Output of a DFT surrogate for real and hypothetical materials:

* HfS₂ (hafnium sulfide) (space group R3m, rhombohedral), pair of S_Hf and Hf_S antisite defects, charge: 0: ML-r²SCAN+rVV10 formation energy of a pair of neighbouring anti-site defects 8.27 eV